Estimates, from a fitted model

# ML-estimated static permittivity; ML-estimated energy gap [eV]; ML-estimated enthalpy of formation from the elements [eV per atom]; ML-estimated bulk modulus [GPa]
Cl1 Dy1 Hf1 O3 = 13.8 5.27 -3.58 112
La2Zr2Pd2O11 = 20.1 2.05 -2.66 140
Ga0.81B0.19As = 13.1 1.50 -0.32 85
Be₀.₃Mg₀.₇O = 9.5 8.00 -3.11 166
Ba2Zn2SeSO2 = 12.7 3.33 -2.05 61
Br12 Eu9 O8 Sb1 Ti1 = 10.3 1.91 -2.66 39.0
Ba6Ho4Co3Si6O27 = 11.0 3.47 -3.21 105
LuTeO4Br = 9.3 3.47 -2.12 64
Li4 O6 Te1 Zn1 = 11.9 4.35 -1.98 98
Ta₀.₀₅AgBi₀.₉₅MoWO₈ = 29.4 2.68 -1.71 81
La8 O37 Pt4 Sr13 Zn4 = 19.3 2.79 -2.77 127
Ca1 O4 Rb1 V1 = 9.0 3.71 -2.79 51
KZn₀.₄Mn₀.₆O₆H₉ = 6.1 3.88 -1.27 27.4
Sr2LaPO6 = 15.0 6.01 -3.37 109
La2Ta6SiNi6O26 = 24.8 3.59 -2.67 181
Ba1 In2 O9 Ta2 = 34.2 3.84 -2.76 135